BaW/amorphous zirconia interface; ML-r2SCAN (remark: a learned potential made the glass); work of adhesion Wad for rigid separation: 2.58 J m-2
PbTi on amorphous Al2O3; ML-r2SCAN (remark: a learned potential made the glass); work of adhesion Wad for rigid separation: 0.57 J m-2